Values estimated by a neural network

| crystal | method | remark | work of separation [J/m²] |
|---|---|---|---|
| film of orthorhombic HfSi₂(010) on orthorhombic AuSn₄(010) | ML-r2SCAN+rVV10 | this method failed a lab check | 1.98 |
| film of hexagonal Ta₃AlC₂(0001) on cubic BaNbO₃(100) | ML-r2SCAN+rVV10 | this method failed a lab check | 2.68 |